Estimates for ideal, clean interfaces

Compound & Functional & Work of separation W$_{sep}$ [J/m²] \\
\hline
TiB(001) (Pnma)/V(100) (Im-3m) interface & surrogate r²SCAN+rVV10 & 7.1 \\
Cmcm Fe3Al2Si4(001) on R-3m HgIn(10-14) & surrogate r²SCAN+rVV10 & 2.1 \\